A fitted model's guesses for known or invented materials (not first-principles results):

- RbBeH$_3$ in No. 14: ML-r2SCAN m$_h$* 2.78 m_e
- CsBa$_2$Sr(CN$_2$)(N$_3$)F$_4$ in No. 67: ML-r2SCAN+rVV10 m$_h$* 2.63 m_e
- ZnSbO$_3$Cl in No. 148: ML-r2SCAN+rVV10 m$_h$* 6.7 m_e
- Mg$_2$La$_3$CrS$_8$ in No. 166: ML-r2SCAN m$_h$* 2.09 m_e
- Cs$_4$In$_6$As$_2$Ru$_3$O$_{22}$ in No. 187: ML-r2SCAN m$_h$* 8.4 m_e
- NaBi2ClO6 in Fm-3m: ML-r2SCAN m$_h$* 1.65 m_e
- Cs$_7$TlCo$_8$C$_{32}$O$_{32}$ in No. 2: ML-r2SCAN m$_h$* 26.9 m_e
- K$_2$Mg$_2$Cd$_2$Hg$_4$Se$_{11}$ in No. 4: ML-r2SCAN+rVV10 m$_h$* 1.82 m_e